Surrogate-model predictions

Calculations on Pm-3m YMg(100) deposited on P63/mmc Lu(10-10) with ML-estimated r2SCAN+rVV10 yield an ideal work of separation (W_sep) of 2.05 J m-2.
With ML-estimated r2SCAN+rVV10, we obtain for R-3m Bi4Se3(0001) deposited on P6/mmm ZrB2(0001) an ideal work of separation (W_sep) of 3.11 J m-2.